Neural-network predictions (not calculations):

Crystal  Symmetry  Functional  Result
Na3LaO4(OH)2·6H2O  C2/c  ML-r2SCAN and r2SCAN+rVV10  optical dielectric constant 2.41
C13H14FNO6  P3  ML-r2SCAN meta-GGA  high-frequency dielectric constant ε_∞ (r2SCAN) 2.57
SrCa2Ge3N6  P-3m1  ML-r2SCAN meta-GGA  high-frequency dielectric constant ε_∞ (r2SCAN) 5.18
CrAlMn2Ba2O9  Cc  ML-HSE06 hybrid DFT  optical dielectric constant 4.26
Ba2Lu2Si2Ni8O23  P-1  ML-r2SCAN meta-GGA  optical dielectric constant 6.61
NiFrO  P-1  ML-HSE06 hybrid DFT  optical dielectric constant 4.58
SrC(AsO4)2  C2/m  ML-HSE06, on the structure from r2SCAN  high-frequency dielectric constant (HSE06) 2.80
Ta12Lu4O35S  Cm  ML-HSE06 hybrid DFT  optical dielectric constant 4.59
TiMn2Zn3O9  P63/mmc  ML-HSE06 hybrid DFT  optical dielectric constant 5.71
SnCu2PS4F  C2  ML-r2SCAN and r2SCAN+rVV10  optical dielectric constant 7.78
AuYb(PO4)2  Pc  ML-HSE06 hybrid DFT  optical dielectric constant 3.25
AgCu2NbSe4  P-42m  ML-HSE06 hybrid DFT  optical dielectric constant 5.92
PtMgLa2O6  R-3  ML-HSE06 hybrid DFT  optical dielectric constant 4.71
CuMgSiO4  Imma  ML-HSE06, on the structure from r2SCAN+U  optical dielectric constant 3.34
CaNi2(PO4)2  C2/m  ML-r2SCAN+U and HSE06  optical dielectric constant 2.99
ZnCu2O3  Pmmn  ML-HSE06 hybrid DFT  optical dielectric constant 5.07